Surrogate-model predictions

Task: estimate the surrogate r2SCAN result for Sn_Ga bound to a nearest-neighbour Ga vacancy [+2] in zinc-blende GaSb.
Answer: migration barrier 1.88 eV

Q: What does ML-estimated r2SCAN give for In atom at an interstitial site in charge state +1 in Y3Al5O12 in Ia-3d (garnet)?
A: The activation energy for migration is 0.82 eV.

Task: estimate the ML-estimated HSE06 result for a nearest-neighbor pair of Ga in place of one Al atom and an As_Al substitution in α-Al2O3 in R-3c (remark: shallow levels aren't counted).
Answer: E(0/-2) − E_VBM 5.99 eV

Q: What does ML-predicted HSE06 give for the Be_Si-N_O pair in α-quartz SiO2?
A: The pair binding energy at total charge -1 is 1.72 eV.

Q: What does estimated HSE06 give for the nearest-neighbour configuration of In at a site normally held by W and one H atom in an interstitial position in 2H-WSe2 in P63/mmc?
A: The defect-pair binding energy for In_W(-2) + H_i(+1) → In_W–H_i(-1) is 0.99 eV.

Task: estimate the surrogate HSE06 result for Hf on the Sn sublattice in the first coordination shell of one Be atom in place of a host Sn atom in litharge-type SnO.
Answer: binding energy (positive if they attract) (Be_Sn(0) + Hf_Sn(0) → Be_Sn–Hf_Sn(0)) 0.15 eV

Task: estimate the ML-HSE06 result for the W_Zr substitutional defect as a nearest neighbour of a single La atom replacing Hf in HfZrO4 in Pc (an ordered alloy).
Answer: binding energy for all-neutral constituents 3.21 eV

Task: estimate the ML-predicted HSE06 result for Zr at an interstitial site next to a single P atom replacing Zr in monoclinic ZrO2.
Answer: binding energy associated with P_Zr(-1) + Zr_i(+1) → P_Zr–Zr_i(0) 2.97 eV

Task: estimate the ML-estimated HSE06 result for the K interstitial and the As_Ti substitutional defect side by side in rutile TiO2 in P42/mnm.
Answer: energy gain upon As_Ti(-1) + K_i(+1) → As_Ti–K_i(0) 0.26 eV

Task: estimate the ML-HSE06 result for substitutional N on the S site with one Sc atom in place of a host Mo atom as its nearest neighbour in 2H-MoS2 (remark: shallow levels aren't counted).
Answer: ε(-1/-2) referenced to the valence band edge 0.72 eV

Q: What does ML-predicted r2SCAN give for interstitially diffusing As [-1] in cuprite Cu2O?
A: The migration barrier is 0.59 eV.

Q: What does ML-HSE06 give for substitutional Ba on the Ga site immediately neighbouring C at a site normally held by Ga in wurtzite GaN?
A: The complex binding energy with E_F at mid-gap is 1.59 eV.